Surrogate-model predictions

Within estimated r²SCAN+rVV10, Im-3m Mo(110) on R-3m SrCN2(11-20) (remark: this method failed a lab check: work of separation) is found to have a work of separation of 1.12 J m-2.
a Co2Al9(001) (P2_1/c)/NdMg2(100) (Fd-3m) junction was studied in estimated r²SCAN+rVV10, where its work of separation equals 2.68 J m-2.
a Ba2Bi2O5(10-1) (P2_1/c)/SrZn2As2(0001) (P-3m1) junction was studied in estimated r²SCAN+rVV10, where its work of separation equals 0.76 J m-2.
Within estimated r²SCAN+rVV10, a Mo3Ge(110) (Pm-3n)/HoAuSn(110) (F-43m) junction (remark: this method failed a lab check: work of separation) is found to have a work of separation of 3.44 J m-2.
a Zr(10-11) (P6_3/mmc)/ZnAl2O4(110) (Fd-3m) junction was studied in estimated r²SCAN+rVV10 (remark: this method failed a lab check: work of separation), where its work of separation equals 2.59 J m-2.
Within estimated r²SCAN+rVV10, a W2C(010) (Pbcn)/Zr9S2(101) (I4_1/amd) junction is found to have a work of separation of 4.83 J m-2.
a Zr5Al3C(10-10) (P6_3/mcm)/AlInAs2(112) (P-4m2) [zincblende (110)] junction was studied in estimated r²SCAN+rVV10 (remark: this method failed a lab check: work of separation), where its work of separation equals 2.08 J m-2.
Within estimated r²SCAN+rVV10, the AgMg(110)/NaF(110) (rock salt type) interface (remark: this method failed a lab check: a work of adhesion's change between two substrates) is found to have a work of separation of 0.75 J m-2.